Surrogate-model predictions for materials that may not exist (not first-principles results).

[ML-r²SCAN] Y₂Cu₃AuAs₄ (space group P-4m2): interband ε2 (0.5 eV) = 31.9